crystal, functional, remark, result
amorphous Si10Ge15S47Se28, ML-HSE06 hybrid DFT, a learned potential made the glass, predicted E_g (without band tails) 2.9 eV
Se0.59Ge0.41 glass, ML-HSE06 hybrid DFT, a learned potential made the glass, predicted E_g (without band tails) 2.1 eV
amorphous S22Te78, ML-HSE06 hybrid DFT, a learned potential made the glass, predicted E_g (without band tails) 1.2 eV
amorphous Se63Sc26Al11 oxide, ML-r2SCAN meta-GGA, a learned potential made the glass, predicted E_gap (incl. tail states) 3.4 eV
amorphous Al62Ga32Ta6 oxide, ML-HSE06 hybrid DFT, a learned potential made the glass, predicted E_gap (incl. tail states) 4.9 eV
amorphous Si13Ge8Se79, ML-HSE06 hybrid DFT, a learned potential made the glass, predicted E_g (without band tails) 2.5 eV
amorphous Si42Mg35Y23 oxynitride with 30% N, ML-HSE06 hybrid DFT, a learned potential made the glass, predicted E_gap (incl. tail states) 4.2 eV
amorphous Si65Al35 oxynitride with 8% N, ML-HSE06 hybrid DFT, a learned potential made the glass, predicted E_gap (incl. tail states) 5.1 eV
amorphous As30Sb34Ga8S28, ML-HSE06 hybrid DFT, a learned potential made the glass, predicted E_g (without band tails) 1.6 eV
amorphous Se91Al9 oxide, ML-r2SCAN meta-GGA, a learned potential made the glass, predicted E_gap (incl. tail states) 3.1 eV
amorphous As57Mg43 oxide, ML-r2SCAN meta-GGA, a learned potential made the glass, predicted E_gap (incl. tail states) 3.4 eV
non-crystalline Ga0.67Sb0.22As0.11, ML-r²SCAN+D3, a learned potential made the glass, predicted E_g (without band tails) 1.4 eV